Neural-network predictions for real and hypothetical materials

Within ML-DFT-HSE06, Ag2MnEuS4 [I-4] is found to have an estimated band gap of 0.00 eV.
Within ML-DFT-HSE06, CaTe2Y [P6_3/mmc] is found to have an estimated band gap of 0.00 eV.
Within ML-DFT-HSE06, CN2Zn [P6_3cm] is found to have an estimated band gap of 4.37 eV.
C14H8ClAuN4 [P2/c] was studied in ML-DFT-HSE06, where its estimated band gap equals 2.55 eV.
Within ML-DFT-HSE06, HfNbN2 [R-3m] is found to have an estimated band gap of 0.00 eV.
Within ML-GW (G₀W₀@r2SCAN), Br2Cl3F20Li5Np5 [Pc] is found to have an estimated band gap of 3.03 eV.
Within ML-DD-r2SCANH with spin-orbit coupling, AlPSe3 [C2/m] is found to have an estimated band gap of 2.07 eV.
C2NPSi3Zn [P-42_1c] was studied in ML-DD-RSH-CAM, where its estimated band gap equals 1.90 eV.
Cs3GaNb4O24W4 [P1] was studied in ML-DFT-HSE06, where its estimated band gap equals 2.73 eV.
O8P2Sr3 [P2_1/c] was studied in ML-DFT-HSE06, where its estimated band gap equals 6.89 eV.
Within ML-DFT-HSE06, BeF3HMg [Cmce] is found to have an estimated band gap of 7.94 eV.
C8H7KO2S [P2_1/c] was studied in ML-HSE06 with spin-orbit coupling, where its estimated band gap equals 3.88 eV.
BrIn2NOZr6 [R3m] was studied in ML-DFT-HSE06, where its estimated band gap equals 0.00 eV.
Within ML-DFT-HSE06, Hf3Nb3In2Mo6Rh2 [P4/mmm] is found to have an estimated band gap of 0.00 eV.
Within ML-DFT-HSE06, AsTeU [Pnma] is found to have an estimated band gap of 0.00 eV.
LaSc3Te2 [C2/m] was studied in ML-DFT-HSE06, where its estimated band gap equals 0.00 eV.
Au2K2Te4Ti [P6_3mc] was studied in ML-DFT-HSE06, where its estimated band gap equals 1.13 eV.
Cl13Cu4K2OsTl [P3m1] was studied in ML-DFT-HSE06, where its estimated band gap equals 0.82 eV.
Within ML-GW (G₀W₀@r2SCAN), Li3NaO4Rb4 [Pmc2_1] is found to have an estimated band gap of 4.51 eV.
La4S4Se4Th [I-4] was studied in ML-DFT-HSE06, where its estimated band gap equals 2.61 eV.
RbNbO3 [Amm2] was studied in ML-DFT-HSE06, where its estimated band gap equals 3.57 eV.
AcCl3O2S [P-1] was studied in ML-DFT-HSE06, where its estimated band gap equals 5.14 eV.
Within ML-DD-RSH-CAM with spin-orbit coupling, LaSbSe4 [P2_1/c] is found to have an estimated band gap of 1.27 eV.
K2BrCl [R-3m] was studied in ML-DFT-HSE06, where its estimated band gap equals 5.83 eV.
NbS4Sb [Cmm2] was studied in ML-DFT-HSE06, where its estimated band gap equals 0.52 eV.
BaGe4O9 [P321] was studied in ML-DFT-HSE06, where its estimated band gap equals 5.22 eV.
Cd16S15 [I-43m] was studied in ML-DFT-HSE06, where its estimated band gap equals 1.73 eV.
O3TmY [P6_3cm] was studied in ML-DFT-HSE06 (remark: 4f levels left out), where its estimated band gap equals 4.94 eV.
Within ML-DFT-HSE06, Ba2CrO5 [C2/m] is found to have an estimated band gap of 2.14 eV.
Within ML-DFT-HSE06, N3SbSr2 [C2/m] is found to have an estimated band gap of 2.21 eV.
LaO4ScSr [P2] was studied in ML-GW (G₀W₀@r2SCAN), where its estimated band gap equals 5.89 eV.
Within ML-DFT-HSE06, Al3F3H3N3 [R-3c] is found to have an estimated band gap of 5.89 eV.